These calculated values have been blurred a little, so none is exact.

Applied to C in place of Ge or Si at the interface of Ge on Si(001) (1.69×10¹⁴ per cm²), approximate r2SCAN gives the dopant segregation energy (interface minus Ge bulk) as about -0.40 eV.
Approximate HSE06 puts the binding energy of the complex for neutral pair from neutral constituents (positive if bound) for a Fe substitutional on Ga next to a Cl substitutional on O in β-Ga$_2$O$_3$ (C2/m) at about 1.1 eV.
Based on approximate HSE06, the binding energy of the complex for neutral pair from neutral constituents (positive if bound) for Mg on Si's site next to N on O's site in alpha-quartz SiO2 (P3221) (remark: Mg_Si–N_O can rearrange into a lower defect; the host may rearrange around Mg_Si(0)) is estimated at about 2.96 eV.
Using approximate HSE06, we find that the E$_{rel}$ of an interstitial in the In$_{0.5}$Ga$_{0.5}$As interior vs. the main interface site for F as an interstitial at the interface of In0.5Al0.5As on In0.5Ga0.5As(001) (1.44×10¹⁴ per cm²) is 0.69 eV.
The migration barrier for 3D diffusion that approximate r2SCAN assigns to O migration by the interstitial mechanism in CoSi2 (Fm-3m, fluorite-type) is 0.87 eV.
For a missing In atom next to an O substitutional on P in zincblende InP (remark: O_P–v_In can rearrange into a lower defect; v_In(0) can rearrange into a lower defect; the host may rearrange around v_In(0); v_In can rearrange into a lower defect), the binding energy of the complex for neutral pair from neutral constituents (positive if bound) at the approximate HSE06 level of theory is 2.1 eV.
Next is interstitial H next to a missing S atom in molybdenite (MoS$_2$) (P6$_3$/mmc), where approximate HSE06 puts the binding energy of the complex for neutral pair from neutral constituents (positive if bound) at 1.99 eV.
If you need the binding energy of the complex for v$_{\mathrm{O}}^{×}$ + H$_{\mathrm{i}}^{•}$ ⇌ (v$_{\mathrm{O}}$-H$_{\mathrm{i}}$)$^{•}$ (positive if bound) for a vacancy of O next to interstitial H in α-quartz GeO2 (P3121), approximate HSE06 gives 0.72 eV.
